These calculated values have been blurred a little, so none is exact

When substitutional Zn on the In site adjacent to substitutional Sn on the In site (ZnIn–SnIn) in bixbyite In2O3 (space group Ia-3) is calculated with approximate HSE, the binding energy (positive = bound) for neutral pair from neutral constituents is 1.99 eV.
When C on O's site next to Nb on Hf's site in monoclinic HfO2 (space group P21/c) is calculated with approximate HSE, the E(3+/2+) - E_VBM is 2.43 eV.
We ran approximate HSE on substitutional Fe on the Ga site adjacent to substitutional C on the Ga site (FeGa–CGa) in α-GaN and found that its E(+/0) - E_VBM is 2.23 eV.
When substitutional N on the O site adjacent to substitutional La on the Zr site (NO–LaZr) in HfZrO4 (space group Pc) (modeled as an ordered alloy) is calculated with approximate HSE (remark: La_Zr–N_O(+4) has rearranged away from the named sites; La_Zr–N_O(+4) may not be converged; the host may rearrange around N_O(+5); N_O(+5) may not be converged), the binding energy (positive = bound) for La_Zr^- + N_O^5+ -> (La_Zr–N_O)^4+ is 1.41 eV.
When substitutional Si on the Ga site adjacent to substitutional Mg on the Ga site (SiGa–MgGa) in β-Ga2O3 (space group C2/m) is calculated with approximate HSE, the binding energy (positive = bound) for Mg_Ga^- + Si_Ga^+ -> (Mg_Ga–Si_Ga)^0 is 0.65 eV.
When substitutional Ti on the Hf site adjacent to substitutional F on the O site (TiHf–FO) in HfSiO4 (space group I41/amd) is calculated with approximate HSE, the E(+/0) - E_VBM is 3.06 eV.
When H at an interstitial site adjacent to substitutional Cd on the Ga site (H_i–Cd_Ga) in zinc blende GaP (space group F-43m) is calculated with approximate HSE, the E(0/2−) - E_VBM is 1.92 eV.
We ran approximate HSE on a missing N atom adjacent to substitutional O on the N site (VN–ON) in wurtzite AlN (remark: O_N–v_N(+4) may not be converged) and found that its binding energy (positive = bound) for O_N^+ + v_N^3+ -> (O_N–v_N)^4+ is -1.45 eV.
We ran approximate r²SCAN on interstitial As (As_i) diffusion in rutile SnO2 (3+ charge state) (remark: r2SCAN's barrier changed by -0.36 eV from the smaller supercell to the larger, so it may not be converged in the cell's size) and found that its migration barrier for 3D percolation is 1.62 eV.
When B on Mg's site next to B on Mg's site in MgO (space group Fm-3m) is calculated with approximate HSE, the binding energy (positive = bound) for neutral pair from neutral constituents is 4.83 eV.
When H at an interstitial site adjacent to H at an interstitial site (H_i–H_i) in beta-SiC is calculated with approximate HSE, the E(2+/0) - E_VBM is 0.82 eV.
When a tin–oxygen divacancy (VSn–VO) in α-SnO (space group P4/nmm) is calculated with approximate HSE, the binding energy (positive = bound) for v_O^2+ + v_Sn^2- -> (v_O–v_Sn)^0 is 1.34 eV.
We ran approximate r²SCAN on interstitial Sb (Sb_i) diffusion in wurtzite BeO (3+ charge state) (remark: In r2SCAN a form with the displaced host atom further from the guest, or the host further rearranged, lies up to 0.1 eV below the lowest compact form) and found that its migration barrier for 3D percolation is 2.31 eV.
When a missing Sr atom adjacent to substitutional F on the O site (VSr–FO) in tetragonal SrTiO3 (space group I4/mcm) is calculated with approximate HSE (remark: sensitive to the host's soft mode; the perfect host can distort, which the reference lacks), the binding energy (positive = bound) for EF at midgap is -0.32 eV.
When substitutional F on the Te site (FTe) in zinc blende CdTe is calculated with approximate HSE, the E(+/−) - E_VBM is 2 eV.
When Ga on Al's site next to Ga on Al's site in α-Al2O3 (space group R-3c) is calculated with approximate HSE, the binding energy (positive = bound) for Ga_Al^0 + Ga_Al^0 -> (Ga_Al–Ga_Al)^0 is 0.12 eV.
We ran approximate r²SCAN on Cu migration by the interstitial mechanism in GeO2 (space group P42/mnm) (rutile, charge +1) and found that its migration barrier along [0 0 1] is 0.33 eV.
When Al on C's site next to B on C's site in C (space group Fd-3m) is calculated with approximate HSE, the binding energy (positive = bound) for Al_C^- + B_C^- -> (Al_C–B_C)^2- is -2.59 eV.
We ran approximate r²SCAN on Ti-vacancy-assisted migration of Ti-site Sn in rock salt TiC (remark: The search reached its limit of time before it had tried every likely hop, so a lower path is likelier than usual; In r2SCAN the search met a form with two or more host atoms on other elements' sites, 4.6 eV under the path's top; The C atoms round a vacancy of Ti can bond to each other in many ways, of which a search meets only some) and found that its migration barrier for 3D percolation is 5.69 eV.
We ran approximate r²SCAN on Ni-vacancy-assisted migration of Ni-site In in fluorite-type NiSi2 (remark: In r2SCAN the search met a form with two or more host atoms on other elements' sites, 3.3 eV under the path's top) and found that its migration barrier for 3D percolation is 3.74 eV.
We ran approximate r²SCAN on interstitial Ca (Ca_i) diffusion in zinc blende ZnTe (2+ charge state) and found that its migration barrier for 3D percolation is 1.41 eV.
We ran approximate HSE on H at an interstitial site adjacent to substitutional B on the Si site (H_i–B_Si) in low quartz (SiO2) and found that its binding energy (positive = bound) for neutral pair from neutral constituents is 6.11 eV.
We ran approximate HSE on a tungsten–selenium divacancy (VW–VSe) in 2H-WSe2 (remark: v_Se–v_W(-3) may not be converged; the host may rearrange around v_Se–v_W(-2)) and found that its E(2−/3−) - E_VBM is 1.44 eV.
We ran approximate r²SCAN on As-vacancy-assisted migration of As-site S in zinc blende GaAs (2+ charge state) (remark: The guest and the vacancy have formal charges of one sign, so they may repel, and be kept together only by the definition) and found that its migration barrier for 3D percolation is 2.04 eV.